## AgScSnS3 (Cmc21)
ML-r²SCAN results
elastic constant (C13): 29 GPa